Neural-network predictions for possibly hypothetical materials:

ML-DFT-r2SCAN run on Ca2Ga3SnZn4 in C2/m, monoclinic finished: reflectance (450 nm) = 60 %
ML-r2SCAN shifted to the HSE06 gap run on PbPd2O3 in I41/amd finished: refractive index at 589 nm (across c) = 3.3